# ML estimates for known or invented materials (not calculations)

With ML-DFT-PBEsol, we obtain for GdInO2 (No. 44) a shear modulus of 30 GPa.
Calculations on a F self-interstitial (F_i) in SrTmF5 (No. 15) with ML-DD-RSH-CAM (remark: further charges may be stable; 4f levels left out) yield a transition level above valence band (+1/0) of 2.2 eV.
Calculations on N on O's site in Ba2ZnO3 (C2/c) with ML-r²SCAN with HSE06 band edges (remark: further charges may be stable) yield a transition level above valence band (0/-1) of 2.1 eV.
Calculations on the Cu2MgSnTe4 (101) surface (No. 121) (from the bulk band edges) with ML-DFT-HSE06 yield an ionization energy of 5.5 eV.
With ML-DFT-r2SCAN, we obtain for ZrCo4Si (No. 216) a plasma frequency of 2.7 eV.
With ML-r²SCAN+rVV10 with HSE06 band edges, we obtain for orthorhombic PtF4 (110)/trigonal SiO2 (01-11) a valence offset (film less substrate) of 0.4 eV.
With ML-r²SCAN with HSE06 band edges, we obtain for Mo on the vanadium site (Mo_V) in strontium pyrovanadate (Sr2V2O7) (No. 12) (remark: further charges may be stable) a transition level above valence band (+1/0) of 3.8 eV.
With ML-DFT-r2SCAN, we obtain for AgScS2 (No. 141) an electronic permittivity by r2SCAN of 9.
Calculations on Ba2Zn12SnAs10Au5 (R-3m) with ML-DFT-r2SCAN yield a formation energy of -0.4 eV per atom.
Calculations on barium manganese niobate (Ba3MnNb2O9) (No. 2) with ML-r²SCAN+U and HSE06 yield a static dielectric constant of 42.
Calculations on K2CoS2 (P21/c) with ML-DFT-r2SCAN yield a formation energy of -1.0 eV per atom.
With ML-RPBE, we obtain for the (20-1) surface of ScMg11Hg (P21/m) an adsorption energy of N by RPBE of -1.4 eV.